{"formula": "silicon calcium oxynitride glass (Ca/(Si+Ca) = 0.17, N/(N+O) = 0.07)", "xc": "ML-r2SCAN with HSE06's shift", "remark": "a learned potential made the glass; this method failed a lab check", "predicted optical gap E_opt from Tauc extrapolation [eV]": 6.36}
{"formula": "DySm7Te8", "sg": "Fm-3m, no. 225", "xc": "ML-r2SCAN+rVV10", "modulus of elasticity in shear [GPa]": 27.4}
{"formula": "Ba2ZnN2(001) grown on SnO(001)", "xc": "ML-r2SCAN+rVV10 with HSE06 band edges", "VBO (Ba2ZnN2 relative to SnO) [eV]": 0.17}
{"formula": "Al0.74N0.16H0.1 glass (density 2.374 g/cm³)", "xc": "ML-r2SCAN+rVV10", "remark": "a learned potential made the glass", "formation energy relative to the pure elements [eV per atom]": -0.24}
{"formula": "Cu(111) on ZrO2(100) (polar orthorhombic hafnia structure)", "xc": "ML-r2SCAN+rVV10", "remark": "this method failed a lab check", "work of interfacial separation per unit area [J/m²]": 0.96}
{"formula": "TaC4N3", "sg": "P312, no. 149", "xc": "ML-r2SCAN+rVV10", "electron effective mass [m0]": 0.80}
{"formula": "(110) Ti2In2O7 surface", "sg": "C2/m, no. 12", "xc": "ML-r²SCAN", "valence band maximum below the vacuum level [eV]": 7.54}
{"formula": "amorphous SiO2/HfO2 with an oxide layer of 75% Tm and 25% La", "xc": "ML-r²SCAN", "remark": "a learned potential made the glass; this method failed a lab check; the HfO2 is largely crystalline", "Vth shift [V]": -0.359}
{"formula": "(0001) Ni4In surface", "sg": "R-3m, no. 166", "xc": "ML-RPBE", "RPBE adsorption energy of S [eV]": -1.19}
{"formula": "Te3IrRh2", "sg": "R3m, no. 160", "xc": "ML-r²SCAN", "predicted band gap [eV]": 0.00}
{"formula": "WC(11-20)/cubic CdS(100) stack", "xc": "ML-r2SCAN+rVV10", "remark": "this method failed a lab check", "interface separation energy [J/m²]": 2.34}
{"formula": "Si5O2C5", "sg": "C2/m, no. 12", "xc": "ML-LDA", "E_form [eV per atom]": -0.80}
{"formula": "Rh host with Cr solute at T = 900 K", "xc": "ML-r²SCAN", "grain boundary segregation free energy [eV]": -0.11}
{"formula": "SnS2", "sg": "R-3m, no. 166", "case": "Al dopant on a Sn site", "xc": "ML-r2SCAN+rVV10 with HSE06 band edges", "remark": "further charges may be stable", "(-/0) defect level above the top of the valence band [eV]": 0.67}
{"formula": "W0.13Se0.87 glass", "xc": "ML-r2SCAN with HSE06's shift", "remark": "a learned potential made the glass; this method failed a lab check", "predicted optical gap E_opt from Tauc extrapolation [eV]": 1.45}
{"formula": "Ga5Ti3", "sg": "I4/mmm, no. 139", "xc": "ML-r²SCAN", "Drude plasma frequency [eV]": 3.52}